Within an ML model of the study of adsorption in HSE06 (starting from r²SCAN's structures), a ZrBeAg2Te4(100) slab in I-4 is found to have a CO adsorption energy (HSE06) of -0.6 eV.
Within ML-r²SCAN, the (121) surface of ErCoRh in Imma is found to have an energy of nitrogen adsorption with the regularized-restored SCAN (r²SCAN) functional of -1.4 eV.
Within ML-r²SCAN, a BiZnNi(001) slab in P21/m is found to have a COOH adsorption energy (r2SCAN) of -0.2 eV.
The (101) surface of La2IrCu2 in C2/m was studied in ML-RPBE, where its ΔE_H (RPBE) equals -0.6 eV.